Surrogate-model predictions

compound	functional	remark	result
AgMg (110) bonded to TiSi (110) (FeB type)	ML-predicted r2SCAN+rVV10	this method has passed no lab check, and failed one on pairs that react	interfacial cleavage energy 1.9 J/m²
R-3m CuAlO2(01-12) on P-4m2 AlGaAs2(100) [zincblende (110)]	ML-predicted r2SCAN+rVV10	-	work of separation (WoS) 0.7 J/m²
GdSb (100) deposited on LaGa2 (10-12)	ML-predicted r2SCAN+rVV10	-	work of separation (WoS) 1.8 J/m²
PrH2 (111) deposited on SrSn (010)	ML-predicted r2SCAN+rVV10	-	work of separation (WoS) 0.7 J/m²
Na (110) bonded to LiGaO2 (100) (β-NaFeO2 type)	ML-predicted r2SCAN+rVV10	this method failed a lab check: a work of adhesion's change between two substrates	interfacial cleavage energy 1.5 J/m²
Cu3Au(111) on B-ended AlB2(0001) (aluminium diboride structure)	ML-predicted r2SCAN+rVV10	this method has passed no lab check, and failed one on pairs that react	interfacial cleavage energy 2.8 J/m²
NbIr3 (100) deposited on Ti2C (100)	ML-predicted r2SCAN+rVV10	-	work of separation (WoS) 4.8 J/m²
I4/mcm Mo2B(001) on Fm-3m CaF2(110)	ML-predicted r2SCAN+rVV10	this method failed a lab check: work of separation	work of separation (WoS) 0.8 J/m²
R-3m KPrO2(0001) on P42/mmc PtS(100)	ML-predicted r2SCAN+rVV10	-	work of separation (WoS) 1 J/m²
P-6m2 TaN(11-20) on R-3c Ga2O3(01-12)	ML-predicted r2SCAN+rVV10	this method failed a lab check: work of separation	work of separation (WoS) 2.4 J/m²
IrGe4 (10-11) deposited on Hf (10-10)	ML-predicted r2SCAN+rVV10	-	work of separation (WoS) 3.5 J/m²
SrSe (100) deposited on NaF (100)	ML-predicted r2SCAN+rVV10	-	work of separation (WoS) 0.5 J/m²
Fm-3m Cu(100) on Pnma Sr2Sn(100)	ML-predicted r2SCAN+rVV10	this method failed a lab check: work of separation	work of separation (WoS) 1.4 J/m²
Cu (111) deposited on BaGeO3 (001)	ML-predicted r2SCAN+rVV10	this method failed a lab check: work of separation	work of separation (WoS) 0.7 J/m²
Pd (111) bonded to N-terminated TaN (10−12) (tungsten carbide structure)	ML-predicted r2SCAN+rVV10	this method has passed no lab check, and failed one on pairs that react	interfacial cleavage energy 2.4 J/m²
Nb (110) deposited on NbB (111)	ML-predicted r2SCAN+rVV10	-	work of separation (WoS) 4.8 J/m²